Estimates from a network trained on simulations for known or invented materials

[ML-r²SCAN+rVV10] a-O (mass density 2.484 g cm⁻³) (remark: a learned potential made the glass): Young's modulus = 129 GPa
[ML-r²SCAN+rVV10] a-Sn0.25Te0.11Se0.64 (remark: a learned potential made the glass): Young's modulus = 19.4 GPa
[ML-r²SCAN+rVV10] amorphous Zn38Sn28Mg19Ge15 oxide (remark: a learned potential made the glass): Young's modulus = 108 GPa
[ML-r²SCAN+rVV10] a-Ga0.03Ge0.5Se0.47 (remark: a learned potential made the glass): Young's modulus = 34.4 GPa
[ML-r²SCAN+rVV10] amorphous Lu64Hf36 oxynitride with 11% N (remark: a learned potential made the glass): Young's modulus = 131 GPa
[ML-r²SCAN+rVV10] a-Sn0.66Al0.16Si0.12W0.06O1.98 (remark: a learned potential made the glass): Young's modulus = 116 GPa
[ML-r²SCAN+rVV10] a-Zn0.74Ca0.26O (remark: a learned potential made the glass): Young's modulus = 80 GPa
[ML-r²SCAN+rVV10] a-Si0.69Ti0.22P0.09O2.045 (remark: a learned potential made the glass): Young's modulus = 62 GPa
[ML-r²SCAN+rVV10] amorphous magnesium zinc oxynitride (Zn/(Mg+Zn) = 0.37, N/(N+O) = 0.37) (remark: a learned potential made the glass): Young's modulus = 111 GPa
[ML-r²SCAN+rVV10] amorphous Sr79C15N6 at 2.227 g/cm³ (remark: a learned potential made the glass): Young's modulus = 25.4 GPa
[ML-r²SCAN+rVV10] amorphous Hf44Al31Y14Sc11 oxynitride with 9% N (remark: a learned potential made the glass): Young's modulus = 145 GPa
[ML-r²SCAN+rVV10] amorphous In57Ta27Zn16 oxide (remark: a learned potential made the glass): Young's modulus = 103 GPa
[ML-r²SCAN+rVV10] a-Ge0.37Te0.19Se0.44 (remark: a learned potential made the glass): Young's modulus = 20.7 GPa
[ML-r²SCAN+rVV10] amorphous Hf69Sc19Ta12 oxide (remark: a learned potential made the glass): Young's modulus = 142 GPa
[ML-r²SCAN+rVV10] amorphous Ti44Hf32Ca24 oxide (remark: a learned potential made the glass): Young's modulus = 113 GPa
[ML-r²SCAN+rVV10] amorphous Sb51Al34Ge15 oxide (remark: a learned potential made the glass): Young's modulus = 99 GPa
[ML-r²SCAN+rVV10] amorphous lanthanum hafnium oxynitride (Hf/(La+Hf) = 0.4, N/(N+O) = 0.5) (remark: a learned potential made the glass): Young's modulus = 91 GPa
[ML-r²SCAN+rVV10] amorphous strontium silicon oxynitride (Si/(Sr+Si) = 0.48, N/(N+O) = 0.32) (remark: a learned potential made the glass): Young's modulus = 78 GPa
[ML-r²SCAN+rVV10] amorphous phosphorus silicon sodium oxynitride (Si/(P+Si+Na) = 0.38, Na/(P+Si+Na) = 0.18, N/(N+O) = 0.12) (remark: a learned potential made the glass): Young's modulus = 58 GPa
[ML-r²SCAN+rVV10] a-Ge0.07Sb0.11Se0.82 (remark: a learned potential made the glass): Young's modulus = 14.1 GPa
[ML-r²SCAN] a-Fe0.63Co0.16P0.15Te0.06 (remark: a learned potential made the glass; the modulus is about 15% above a fully relaxed glass's): Young's modulus = 127 GPa
[ML-r²SCAN+rVV10] a-Ti0.65Te0.14In0.14Ta0.07O1.965 (remark: a learned potential made the glass): Young's modulus = 101 GPa
[ML-r²SCAN+rVV10] a-Te0.71Ta0.29O2.145 (remark: a learned potential made the glass): Young's modulus = 57 GPa
[ML-r²SCAN+rVV10] amorphous Zr64Nb33Al3 oxide (remark: a learned potential made the glass): Young's modulus = 118 GPa
[ML-r²SCAN+rVV10] a-Ge0.51Zn0.49O1.51 (remark: a learned potential made the glass): Young's modulus = 76 GPa
[ML-r²SCAN+rVV10] a-Si0.57Ti0.24La0.19O1.905 (remark: a learned potential made the glass): Young's modulus = 74 GPa
[ML-r²SCAN+rVV10] amorphous Ge25Si16Te42Se17 (remark: a learned potential made the glass): Young's modulus = 20.8 GPa
[ML-r²SCAN+rVV10] amorphous Fe45Si33B22 oxide (remark: a learned potential made the glass): Young's modulus = 59 GPa
[ML-r²SCAN+rVV10] a-Ca0.7Si0.19Y0.06Al0.05O1.245 (remark: a learned potential made the glass): Young's modulus = 77 GPa
[ML-r²SCAN+rVV10] a-Te0.52Ti0.37Zn0.11O1.89 (remark: a learned potential made the glass): Young's modulus = 62 GPa
[ML-r²SCAN] Ni0.36Fe0.34Si0.15B0.15 metallic glass (remark: a learned potential made the glass; the modulus is about 15% above a fully relaxed glass's): Young's modulus = 152 GPa
[ML-r²SCAN+rVV10] amorphous N68Al32 oxide (remark: a learned potential made the glass): Young's modulus = 49.1 GPa